At the ML-HSE level, Fe3HgN in P-3m1 shows a predicted energy band gap of 0.00 eV.
According to ML-HSE, Sn₂MnAgZr₂ in R3̄m, #166 has a predicted energy band gap of 0.00 eV.
According to ML-HSE, Ga₂Dy₆CaSr₃O₁₆ in Pnma, #62 (remark: 4f levels left out) has a predicted energy band gap of 5.34 eV.
At the ML-HSE level, TlCuSe in P4/nmm shows a predicted energy band gap of 0.57 eV.
According to ML-HSE, SrMgB2O5 in Pbca has a predicted energy band gap of 6.80 eV.
At the ML-HSE level, Na₁₂O₄IBr₃ in C2/m, #12 shows a predicted energy band gap of 3.03 eV.
According to ML-HSE, KCaPt6B2 in P6/mmm has a predicted energy band gap of 0.00 eV.
According to ML-HSE, HfAgCsTe₃ in P2₁/m, #11 has a predicted energy band gap of 0.80 eV.